Surrogate-model predictions

Task: estimate the ML-estimated r2SCAN+rVV10 result for the Nb3Si(110)/K2S(110) interface (remark: this method failed a lab check: work of separation).
Answer: work of separation 1.24 J/m²

Task: estimate the ML-estimated r2SCAN+rVV10 result for I41/amd Mo2N(001) on P4/mmm TiAlN2(110) [rock salt (100)].
Answer: work of separation 4.06 J/m²

Task: estimate the ML-estimated r2SCAN+rVV10 result for the Nb3Te(111)/Cr(111) interface.
Answer: work of separation 4.18 J/m²

Q: What does ML-estimated r2SCAN+rVV10 give for the AgScSe2(0001)/Pr2O2S(0001) interface?
A: The work of separation is 0.97 J/m².

Task: estimate the ML-estimated r2SCAN+rVV10 result for the CoGa3(001)/Sc3InN(110) interface.
Answer: work of separation 2.79 J/m²

Task: estimate the ML-estimated r2SCAN+rVV10 result for the YGe3(001)/RbDyS2(0001) interface (remark: this method failed a lab check: work of separation).
Answer: work of separation 0.28 J/m²

Task: estimate the ML-estimated r2SCAN+rVV10 result for the SrTl(110)/La2O2S(01-11) interface (remark: this method failed a lab check: work of separation).
Answer: work of separation 0.77 J/m²

Task: estimate the ML-estimated r2SCAN+rVV10 result for the Cu(110)/ZrSe3(001) interface (remark: this method failed a lab check: work of separation).
Answer: work of separation 1.33 J/m²